Formula, Space group, Case, Method, Remark, Result
(120) ordered Hg0.5Zn0.5Te surface, Pmc2_1, from the bulk band edges, ML-r2SCAN+rVV10, -, ionization energy 5.11 eV
Ge21S53Si26 glass, -, -, ML-r2SCAN+D3, a learned potential made the glass, ΔE_form -0.37 eV per atom
orthorhombic PbZrO3(100)/tetragonal BiOF(001) heterostructure, -, -, ML-r2SCAN+rVV10 with HSE06 band edges, -, band offset VBM(PbZrO3) − VBM(BiOF) 1.95 eV
La3Mg3CuSbAs, P-3m1, -, ML-r2SCAN, -, plasma energy ħω_p 2.37 eV
glassy B4Co15Fe79P2, -, -, ML-r2SCAN, a learned potential made the glass, per-atom formation energy 0.07 eV per atom
In0.3125Ga0.6875As0.75Sb0.25–In0.5Al0.5As heterointerface grown on InP(001), -, -, ML-HSE06+SOC, this method failed a lab check, band offset CBM(In0.5Al0.5As) − CBM(In0.3125Ga0.6875As0.75Sb0.25) 0.38 eV
In0.1875Ga0.8125Sb–Al0.375Ga0.625As0.8125Sb0.1875 heterointerface grown on InP(001), -, -, ML-HSE06+SOC, this method failed a lab check, band offset VBM(In0.1875Ga0.8125Sb) − VBM(Al0.375Ga0.625As0.8125Sb0.1875) 0.83 eV
B21H18O7, P1, -, ML-HSE06, -, estimated band gap 4.83 eV
ScAl15Si8Se8, C2, -, ML-HSE06, -, ε_∞ 8.5
Ti3AlN, Cmcm, -, ML-r2SCAN, -, estimated band gap 0.00 eV
RuTe3, Pnnm, -, ML-r2SCAN+rVV10, -, modulus of elasticity in shear 52 GPa
GaSb(100) contacted by Cr, -, -, ML-r2SCAN, -, interfacial energy per unit area (γ_int) 1.61 J m-2
(11-20) OsCu3N2 surface, P6/mmm, -, ML-r2SCAN, -, surface formation energy 0.92 J m-2
Mg3Se2S, I-4m2, -, ML-r2SCAN+rVV10, -, incompressibility 54 GPa
SiGe(100) contacted by HfSn, -, -, ML-r2SCAN with HSE06 band edges, this method failed a lab check, φ_Bn 0.53 eV
Y2Ni2Pt, Immm, -, ML-r2SCAN, -, incompressibility 117 GPa
Pd(001)/HfN(110) (rock salt type) interface, -, -, ML-r2SCAN+rVV10, this method failed a lab check, interface separation energy 4.21 J m-2
Zr in Ag at 600 K, -, -, ML-r2SCAN, -, Gibbs free energy of grain boundary segregation -0.14 eV
Na2ScTlO4, P-3m1, -, ML-r2SCAN, -, conduction-band effective mass 0.44 mₑ
La3Au15Bi2, P6_3/mmc, -, ML-r2SCAN, -, modulus of elasticity in shear 21.7 GPa
Ca2Pd4Al3, Cmce, (101) surface, ML-PBEsol, -, surface formation energy 1.24 J m-2
La3Ti3SbTe7, Cm, -, ML-r2SCAN+rVV10, -, ΔH_f -1.30 eV per atom
HfO2 with a ReMo3 metal gate, -, -, ML-r2SCAN, a learned potential made the glass, unrelaxed work of adhesion 2.76 J m-2
Ge0.8Nb0.2O2.1 in contact with GaN, -, -, ML-r2SCAN with hybrid band edges, a learned potential made the glass; this method failed a lab check, conduction band offset (barrier for electrons) 1.22 eV
"SiLaOxNy glass (Si:La = 91:9, O:N = 49:51)", -, -, ML-r2SCAN+rVV10, a learned potential made the glass, gravimetric density 3.18 g cm⁻³
(0001) CaLaMnTaO6 surface, P-3m1, -, ML-r2SCAN, -, surface formation energy 1.01 J m-2
(112) Cd2Si3 surface, Cmcm, -, ML-r2SCAN, -, surface formation energy 0.57 J m-2
Ca2SiO4, Pnma, "Ga_Si center, under the most favorable growth conditions for the defect", ML-r2SCAN with HSE06 band edges, further charges may be stable, E_form (E_F at midgap) 0.13 eV
Li2Ca2Al(PO4)3, P2_1/c, -, ML-r2SCAN, -, hole mass 11.0 mₑ
WB on ZnO(000-1), -, -, ML-r2SCAN, -, interfacial energy per unit area (γ_int) 1.24 J m-2
amorphous B95Al5 oxide, -, -, ML-r2SCAN+rVV10, a learned potential made the glass, Young's modulus 34.8 GPa
BeS, F-43m, "S vacancy migration, ion charge: -2, path: the easiest", ML-r2SCAN on a learned potential's paths, -, activation energy for migration 2.48 eV